Estimates, from a fitted model

For each compound: ML-estimated C_11 [gigapascals]; ML-estimated Debye temperature [kelvin]
Au0.99Pt0.01, 196 160
PbPd12Ni6, 229 290
Ni3Cd (Pm-3m, no. 221), 186 320
rhodium(III) bromide (RhBr3) (R-3, no. 148), 44.9 170
Zn0.95Cd0.05O, 199 410
Ag3Cd2Br7, 34.7 130
Ti2Yb2S7 (Fd-3m, no. 227), 129 310
EuCd, 55 170